Estimated by a model fitted to DFT

[surrogate HSE06] 4H-SiC, Fe interstitial beside a Ga_Si substitution: binding energy associated with Ga_Si(-1) + Fe_i(+2) → Ga_Si–Fe_i(+1) = 1.34 eV